Estimates from a network trained on simulations for real and hypothetical materials (not simulated directly).

Calculations on the PbGe<sub>0.75</sub>Hf<sub>0.25</sub>O<sub>3</sub>/BaTi<sub>0.75</sub>Hf<sub>0.25</sub>O<sub>3</sub> heterojunction on a (001) KNbO<sub>3</sub> substrate with an ML model of a dielectric-dependent hybrid+SOC (remark: this method failed a lab check) yield a conduction band offset of BaHf<sub>0.25</sub>Ti<sub>0.75</sub>O<sub>3</sub> with respect to PbHf<sub>0.25</sub>Ge<sub>0.75</sub>O<sub>3</sub> of -0.24 eV.
With an ML model of a dielectric-dependent hybrid+SOC, we obtain for the BiLuO<sub>3</sub>/BaSnO<sub>3</sub> heterojunction on a (001) Ba<sub>0.5</sub>Pb<sub>0.5</sub>TiO<sub>3</sub> substrate (remark: this method failed a lab check) a conduction band offset of BaSnO<sub>3</sub> with respect to BiLuO<sub>3</sub> of -1.83 eV.